Estimates, from a fitted model

compound | ML-estimated melting point [K]
NbCdSeI2Br3 is 741
GdRu5 is 2109
TmGa4Ge2 is 818
Cs3Zr2As5S18 is 934
DyRe is 2063
Na6Cl3N is 924
AuSeCl is 593
K7In3Pt3Se14 is 996